Values estimated by a neural network for materials that may not exist:

- SrSn0.25Ti0.75O3/Ba0.5Sr0.5Sn0.5Ti0.5O3 on LaInO3(001): an ML model of a dielectric-dependent hybrid with spin–orbit coupling (remark: this method failed a lab check) VBO (first layer − the second layer) 0.33 eV
- junction between LaAl0.25Sc0.75O3 and PbTiO3, strained to SrTiO3 (001): an ML model of a dielectric-dependent hybrid with spin–orbit coupling (remark: this method failed a lab check) VBO (first layer − the second layer) -1.11 eV
- junction between LaScO3 and LaGaO3, strained to PbHf0.5Ge0.5O3 (001): an ML model of a dielectric-dependent hybrid with spin–orbit coupling (remark: this method failed a lab check) VBO (first layer − the second layer) 0.00 eV
- junction between PbSn0.75Ti0.25O3 and SrSnO3, strained to Y0.5Bi0.5ScO3 (001): an ML model of a dielectric-dependent hybrid with spin–orbit coupling (remark: this method failed a lab check) VBO (first layer − the second layer) 1.29 eV
- junction between SrZr0.75Hf0.25O3 and SrZrO3, strained to KTaO3 (001): an ML model of a dielectric-dependent hybrid with spin–orbit coupling (remark: this method failed a lab check) VBO (first layer − the second layer) 0.00 eV
- junction between La0.5Bi0.5ScO3 and BaTiO3, strained to K0.5Ag0.5NbO3 (001): an ML model of a dielectric-dependent hybrid with spin–orbit coupling (remark: this method failed a lab check) VBO (first layer − the second layer) 0.73 eV
- junction between K0.5Ag0.5NbO3 and YLuO3, strained to Ca0.5Pb0.5SnO3 (001): an ML model of a dielectric-dependent hybrid with spin–orbit coupling (remark: this method failed a lab check) VBO (first layer − the second layer) 0.00 eV
- junction between PbHf0.25Ti0.75O3 and SrTiO3, strained to BaSn0.25Ti0.75O3 (001): an ML model of a dielectric-dependent hybrid with spin–orbit coupling (remark: this method failed a lab check) VBO (first layer − the second layer) 0.63 eV
- junction between β-Al0.75In0.5Ga0.75O3 and β-AlGaO3, strained to β-Al1.25In0.25Ga0.5O3 (010): an ML model of a dielectric-dependent hybrid with spin–orbit coupling (remark: this method failed a lab check) VBO (first layer − the second layer) 0.10 eV
- junction between β-AlIn0.5Ga0.5O3 and β-Al0.75Ga1.25O3, strained to β-Al0.25Ga1.75O3 (010): an ML model of a dielectric-dependent hybrid with spin–orbit coupling (remark: this method failed a lab check) VBO (first layer − the second layer) -0.05 eV
- junction between KTaO3 and BaHf0.75Ti0.25O3, strained to PbSnO3 (001): an ML model of a dielectric-dependent hybrid with spin–orbit coupling (remark: this method failed a lab check) VBO (first layer − the second layer) 0.21 eV
- junction between KTaO3 and LaAl0.25Sc0.75O3, strained to La0.5Bi0.5ScO3 (001): an ML model of a dielectric-dependent hybrid with spin–orbit coupling (remark: this method failed a lab check) VBO (first layer − the second layer) -0.01 eV